Machine-learning estimates, not calculations

Within surrogate r²SCAN+rVV10, W2B(001) on top of GaP(100) (remark: this method failed a lab check: work of separation) is found to have a work of separation per unit area of 3.9 J m-2.